ML estimates for possibly hypothetical materials

[ML-r²SCAN] iron(II) oxide (F-43m), (110) surface plane: ionization energy = 3.84 eV
[ML-r²SCAN] monoclinic lanthanum phosphate, (011) surface plane: ionization energy = 7.31 eV
[ML-r²SCAN] C2H2Cu3I2N3 (P2/c), (10-1) surface plane: ionization energy = 5.03 eV
[ML-r²SCAN] ordered ZnTe0.75Se0.25 (R3m), (10-14) surface plane: ionization energy = 5.48 eV